Rough figures, taken from calculations and perturbed at random

approximate HSE06 predicts that Ti on Hf's site next to Zr on Hf's site in polar orthorhombic HfO2 (Pca21) has a (0/-1) level measured from the valence band maximum of 4.14 eV. approximate HSE06 predicts that Al on Si's site next to interstitial C in 4H-SiC has a transition level above valence band (+1/0) of 1.41 eV. approximate HSE06 predicts that Hf on Al's site next to Zr on Al's site in wurtzite AlN has a (+1/0) level measured from the valence band maximum of 4.2 eV.